amorphous 59.9SiO₂-27.4La₂O₃-12.7TiO₂ (mol%); an ML model of a learned potential; density: 4.35 g/cm³
NiGe (101)/PbS (110); ML-r²SCAN+rVV10 (remark: this method failed a lab check); work of separation: 1.28 J/m²
Ti4MoN4 (I4/m); ML-PBEsol; bulk modulus: 275 GPa
sinoite (Si₂ON₂), Agᵢ defect; an ML model of the study of a defect (r²SCAN, against HSE06's band edges) (remark: further charges may be stable); defect's formation energy in mid-gap, under the growth that favours it: 2.83 eV
Ra2ZrGeO6 (Pmn21); ML-r²SCANh (remark: without LO-TO splitting); highest zone-center phonon: 778 cm⁻¹
Mg₁₁Zr₆Ag₂IrAu₃ (R3̄m, no. 166); ML-r2SCAN; bulk modulus: 86 GPa
Cu₂WMoO₈ (P1, no. 1); ML-r2SCAN; shear modulus: 48.6 GPa
Sb (0001)/Sr-terminated SrZrO₃ (010); ML-r²SCAN+rVV10 with HSE06 band edges; electron barrier: 3.30 eV
Ti₄GeB₄P (P6₃/mmc, no. 194); ML-PBEsol; phonon-limited resistivity at 300 K: 26.8 μΩ cm
junction between Ga₀.₄₃₇₅In₀.₅₆₂₅As and GaP₀.₅As₀.₅ grown on GaAs(001); ML-HSE06 + spin-orbit coupling (remark: this method failed a lab check); hole barrier from the first layer into the second: 0.35 eV
a-SiO₂/a-HfO₂ (oxide layer: 75% C + 25% B); ML-r2SCAN (remark: a learned potential made the glass; this method failed a lab check; the HfO2 is largely crystalline); threshold shift: -0.520 V
CaCuAs₂O₇ (P2₁/c, no. 14); ML-HSE06; electronic permittivity: 3.14
1L-α-In₂Se₃ (tetrahedral In down) in contact with Au (110); ML-r²SCAN+rVV10; unrelaxed work of separation: 0.63 J/m²
amorphous 57.1Ta₂O₅-31.9HfO₂-10.9La₂O₃ (mol%); ML-r²SCAN with HSE06's shift (remark: a learned potential made the glass; this method failed a lab check); estimated Tauc gap: 4.80 eV
(101̄)-oriented NaYO₂ surface (P2₁/c, no. 14); ML-r2SCAN; ionization energy: 4.57 eV
largely disordered Pd/a-Al₂O₃ gate stack; ML-r2SCAN (remark: a learned potential made the glass); unrelaxed work of separation: 1.07 J/m²